Machine-learning estimates, not calculations

Compound & Case & Theory & Remark & Ε(+2/0) referenced to the valence band edge [eV] \\
\hline
α-Al2O3 & Si_Al-Cu_i complex & ML-estimated HSE06 & shallow levels aren't counted & 5.88 \\